Estimated by a model fitted to DFT

ML-r2SCAN+rVV10 predicts that Im-3m Li(100) on R-3m PdCoO2(01-15) has a work of separation of 3.67 J/m². ML-r2SCAN+rVV10 gives a D88 Ti₅Si₃ (10-11)/CsCl-type PrHg (110) junction a work of separation of 2.31 J/m². ML-r2SCAN+rVV10 predicts that a NaCl-type NdTe (100)/tetragonal Nb₃B₂ (100) junction has a work of separation of 2.16 J/m². ML-r2SCAN+rVV10 predicts that a hexagonal WS₂ (0001)/chalcopyrite CaGeN₂ (001) junction has a work of separation of 0.47 J/m². ML-r2SCAN+rVV10 predicts that a cubic CsF (100)/cubic Rb₂Te (111) junction has a work of separation of 0.18 J/m². ML-r2SCAN+rVV10 gives a trigonal Pr₂O₂S (0001)/orthorhombic BaSi₂O₅ (100) junction a work of separation of 0.39 J/m². ML-r2SCAN+rVV10 gives a monoclinic MoO₂ (10-1)/L12 ScRh₃ (111) junction a work of separation of 2.88 J/m². ML-r2SCAN+rVV10 predicts that a cubic Laves phase NdPt₂ (110)/face-centered cubic Ag (111) junction has a work of separation of 2.24 J/m². ML-r2SCAN+rVV10 predicts that a tetragonal NbAs (001)/tetragonal Mo₃B₂ (110) junction has a work of separation of 5.12 J/m². ML-r2SCAN+rVV10 gives P6/mmm AlB2(10-11) on Pm-3m ThRh3(110) a work of separation of 4.4 J/m². ML-r2SCAN+rVV10 predicts that a perovskite YScO₃ (100)/spinel MgSc₂S₄ (110) junction has a work of separation of 1.24 J/m². ML-r2SCAN+rVV10 predicts that an orthorhombic BaPd (010)/cubic AlSb (110) junction (remark: this method failed a lab check: work of separation) has a work of separation of 1.01 J/m². ML-r2SCAN+rVV10 gives a zircon-type TbPO₄ (100)/rhombohedral KYS₂ (0001) junction a work of separation of 0.31 J/m². ML-r2SCAN+rVV10 predicts that a tetragonal Pd₄Se (001)/monoclinic HfS₃ (001) junction (remark: this method failed a lab check: work of separation) has a work of separation of 1.17 J/m². ML-r2SCAN+rVV10 gives an orthorhombic PdSi (101)/cubic Ag₂O (100) junction (remark: this method failed a lab check: work of separation) a work of separation of 2.25 J/m². ML-r2SCAN+rVV10 predicts that a cubic NbN (100)/hexagonal Pt₂Ge (10-11) junction has a work of separation of 2.05 J/m². ML-r2SCAN+rVV10 predicts that a tetragonal BiOCl (001)/zinc-blende BeTe (100) junction has a work of separation of 0.66 J/m². ML-r2SCAN+rVV10 gives a β-W (100)/columbite CaNb₂O₆ (010) junction (remark: this method failed a lab check: work of separation) a work of separation of 2.41 J/m². ML-r2SCAN+rVV10 predicts that Pm-3m Cu3Au(110) on I41/amd Sn(110) has a work of separation of 2.12 J/m². ML-r2SCAN+rVV10 gives a hexagonal Tc (0001)/cubic Nb₃Al₂C (100) junction a work of separation of 4.47 J/m². ML-r2SCAN+rVV10 predicts that a cubic Nb₃Sn (110)/L10 MnPt (110) junction has a work of separation of 4.04 J/m². ML-r2SCAN+rVV10 predicts that a tetragonal WSi₂ (110)/tetragonal FeGa₃ (111) junction (remark: this method failed a lab check: work of separation) has a work of separation of 2.63 J/m². ML-r2SCAN+rVV10 gives a bcc K (100)/orthorhombic Bi₂TeO₅ (100) junction (remark: this method failed a lab check: work of separation) a work of separation of 0.57 J/m². ML-r2SCAN+rVV10 predicts that a trigonal TiTe₂ (0001)/cubic Li₂Se (111) junction (remark: this method failed a lab check: work of separation) has a work of separation of 0.28 J/m².